Estimates for ideal, clean interfaces

surrogate r2SCAN+rVV10 gives a CuZn(110) coating on Y-terminated aluminium diboride-type YB2(11−21) (remark: this method has passed no lab check, and failed one on pairs that react) a separation work of 2.1 J/m². surrogate r2SCAN+rVV10 gives NiGe(001)/ThP(100) an ideal work of separation (W_sep) of 1.7 J/m². surrogate r2SCAN+rVV10 gives Mo2B(001)/Bi2O3(10-1) (remark: this method failed a lab check: work of separation) an ideal work of separation (W_sep) of 1.8 J/m². surrogate r2SCAN+rVV10 gives ThIr5(10-10)/AgTcO4(101) (remark: this method failed a lab check: work of separation) an ideal work of separation (W_sep) of 2.8 J/m².